## Mn2Si2O7 (space group P-1)
ML-r²SCAN+U results
F_vib(50 K): 89.0 meV atom⁻¹

## TbRuGe (space group P4/nmm, no. 129)
ML-r2SCAN results
F_vib(50 K): 27.2 meV atom⁻¹

## K₃PrSi₂O₇ (space group P6₃/mcm, no. 193)
ML-r2SCAN results
F_vib(50 K): 68.2 meV atom⁻¹

## CoGa2O4 (space group Fd-3m)
ML-r²SCAN+U results
F_vib(50 K): 69.3 meV atom⁻¹